Estimates, from a fitted model

Columns: ML-estimated cell parameter a [Angstrom]; ML-estimated highest phonon frequency [wavenumbers]; ML-estimated compression modulus [gigapascals]; ML-estimated formation enthalpy [eV/atom]
Ta0.15W0.85 (Im-3m) = 3.857 231 291 -0.08
YIrBrO3 (P4/nmm) = 5.406 735 81 -2.10
Mn0.95In0.05Se (P63mc) = 5.325 230 48.0 -0.80
La0.94Ru2.94Ga0.06B2 (P6/mmm) = 5.787 607 207 -0.43
Na2FeCuC6O6 (Fm-3m) = 9.07 1882 46.6 -0.88
Eu0.51Gd0.49 (R-3m) = 4.144 99.2 17.6 -0.05
Zn3AsN (I4/mcm) = 5.997 502 100 -0.16
AlTe3 (Pm-3n) = 6.88 335 20.6 -0.37
CeRh2P2 (I4/mmm) = 4.105 410 146 -1.17
Gd2SrGe2 (P4/mbm) = 7.13 192 56 -0.85
Hg3Se2F2 (I213) = 8.47 330 39.8 -0.88
CsCrS2 (R-3m) = 3.818 349 53 -1.16
calcium hydride fluoride (CaHF) (P4/nmm) = 4.013 914 60 -2.45
Re0.63W0.37C (Fm-3m) = 3.872 636 418 -0.09
InVH5NO5 (P43212) = 6.85 2799 47.4 -1.28
KPdTiF6 (Fd-3m) = 9.55 659 42.7 -2.87